Estimates from a network trained on simulations for known or invented materials

We ran ML-r2SCAN meta-GGA on Ca2Ni4AgGa3 (P-4m2) and found that its maximum plasma energy ħω_p is 4.68 eV.
When Ti5NbGa2 (I4/mmm) is calculated with ML-r2SCAN meta-GGA, the maximum plasma energy ħω_p is 3.18 eV.
We ran ML-r2SCAN meta-GGA on Nb5Al3B (P63/mcm) and found that its maximum plasma energy ħω_p is 3.45 eV.
We ran ML-r2SCAN meta-GGA on MnFe2CoSi8 (R3m) and found that its maximum plasma energy ħω_p is 3.34 eV.